Surrogate-model predictions

compound & theory & remark & result \\
\hline
Fddd SrN6(113) on Pmc21 InGaN2(100) [wurtzite (11-20)] & ML-r²SCAN+rVV10 & - & ideal work of separation (W$_{sep}$) 0.65 J m⁻² \\
SnF$_3$(110)/CuInTe$_2$(110) junction & ML-r²SCAN+rVV10 & - & ideal work of separation (W$_{sep}$) 0.42 J m⁻² \\
P-4m2 CdZnTe2(100) [zincblende (110)] on F-43m ScAuSn(100) & ML-r²SCAN+rVV10 & - & ideal work of separation (W$_{sep}$) 0.93 J m⁻² \\
P-3m1 MgAl2C2(0001) on I4/mmm Bi2O2Se(101) & ML-r²SCAN+rVV10 & - & ideal work of separation (W$_{sep}$) 1.04 J m⁻² \\
LaH$_2$(111)/CaF$_2$(111) junction & ML-r²SCAN+rVV10 & this method failed a lab check: work of separation & ideal work of separation (W$_{sep}$) 1.03 J m⁻² \\
P42/mnm IrO2(100) on R-3m B6As(10-11) & ML-r²SCAN+rVV10 & this method failed a lab check: work of separation & ideal work of separation (W$_{sep}$) 4.29 J m⁻² \\
AuSn$_4$(110)/AgCd$_2$GaS$_4$(100) junction & ML-r²SCAN+rVV10 & this method failed a lab check: work of separation & ideal work of separation (W$_{sep}$) 0.79 J m⁻² \\
Ti$_5$Si$_3$(10$\bar{1}$0)/Cu(111) junction & ML-r²SCAN+rVV10 & - & ideal work of separation (W$_{sep}$) 3.6 J m⁻² \\
ZnO(10$\bar{1}$0)/BeO(10$\bar{1}$0) junction & ML-r²SCAN+rVV10 & - & ideal work of separation (W$_{sep}$) 0.91 J m⁻² \\
Ta(110) deposited on WO$_2$(100) & ML-r²SCAN+rVV10 & this method has passed no lab check, and failed one on pairs that react & separation work 3.32 J m⁻² \\
ThTe(110)/cubic TaN(100) junction & ML-r²SCAN+rVV10 & - & ideal work of separation (W$_{sep}$) 1.67 J m⁻² \\
Nb$_2$GaC(0001)/BaMg$_2$P$_2$(0001) junction & ML-r²SCAN+rVV10 & this method failed a lab check: work of separation & ideal work of separation (W$_{sep}$) 2.02 J m⁻² \\
hexagonal MoS$_2$(0001)/Ba$_3$Nb$_2$O$_8$(0001) junction & ML-r²SCAN+rVV10 & - & ideal work of separation (W$_{sep}$) 0.29 J m⁻² \\
Pbam Pb3O4(100) on Fm-3m K2PtCl6(110) & ML-r²SCAN+rVV10 & - & ideal work of separation (W$_{sep}$) 0.34 J m⁻² \\
Na(110)/PbSe(110) junction & ML-r²SCAN+rVV10 & this method failed a lab check: work of separation & ideal work of separation (W$_{sep}$) 0.67 J m⁻² \\
OsSb$_2$(110)/GdGaO$_3$(001) junction & ML-r²SCAN+rVV10 & - & ideal work of separation (W$_{sep}$) 0.66 J m⁻² \\
Cu(111) deposited on tungsten carbide-type TaN(10$\bar{1}$0) & ML-r²SCAN+rVV10 & this method has passed no lab check, and failed one on pairs that react & separation work 1.94 J m⁻² \\
PmPo(100)/ScBO$_3$(10$\bar{1}$4) junction & ML-r²SCAN+rVV10 & this method failed a lab check: work of separation & ideal work of separation (W$_{sep}$) 0.75 J m⁻² \\
Ti$_6$Ge$_5$(110)/hexagonal GaN(10$\bar{1}$0) junction & ML-r²SCAN+rVV10 & this method failed a lab check: work of separation & ideal work of separation (W$_{sep}$) 2.19 J m⁻² \\
Er(10$\bar{1}$1)/TaB(010) junction & ML-r²SCAN+rVV10 & - & ideal work of separation (W$_{sep}$) 3.97 J m⁻² \\
TiSb$_2$(110)/Ge(110) junction & ML-r²SCAN+rVV10 & this method failed a lab check: work of separation & ideal work of separation (W$_{sep}$) 1.81 J m⁻² \\
Fm-3m PtIn2(111) on R-3m La2GeI2(0001) & ML-r²SCAN+rVV10 & this method failed a lab check: work of separation & ideal work of separation (W$_{sep}$) 0.34 J m⁻² \\
IrO$_2$(101)/bcc W(100) junction & ML-r²SCAN+rVV10 & - & ideal work of separation (W$_{sep}$) 5.34 J m⁻² \\
P-6m2 LiPd(0001) on Fm-3m YH2(111) & ML-r²SCAN+rVV10 & - & ideal work of separation (W$_{sep}$) 2.53 J m⁻² \\
PdCu$_3$(111)/Ni$_3$C(01$\bar{1}$2) junction & ML-r²SCAN+rVV10 & - & ideal work of separation (W$_{sep}$) 3.87 J m⁻² \\
GaSe(0001) [P6$_3$/mmc]/HgF$_2$(100) junction & ML-r²SCAN+rVV10 & - & ideal work of separation (W$_{sep}$) 0.33 J m⁻² \\
Cu(111)/AuSn(10$\bar{1}$1) junction & ML-r²SCAN+rVV10 & - & ideal work of separation (W$_{sep}$) 2.31 J m⁻² \\
Zr$_9$S$_2$(001)/Mo$_5$Si$_3$(100) junction & ML-r²SCAN+rVV10 & - & ideal work of separation (W$_{sep}$) 4.1 J m⁻² \\
Dy(10$\bar{1}$1)/HfSe$_2$(0001) junction & ML-r²SCAN+rVV10 & this method failed a lab check: work of separation & ideal work of separation (W$_{sep}$) 1.83 J m⁻² \\
I4/mmm In(110) on Fm-3m TaN(100) & ML-r²SCAN+rVV10 & - & ideal work of separation (W$_{sep}$) 1.15 J m⁻² \\
CoAl(110) deposited on HfSi$_2$(111) & ML-r²SCAN+rVV10 & this method has passed no lab check, and failed one on pairs that react & separation work 3.18 J m⁻² \\
WN(0001)/As(0001) junction & ML-r²SCAN+rVV10 & - & ideal work of separation (W$_{sep}$) 2.15 J m⁻² \\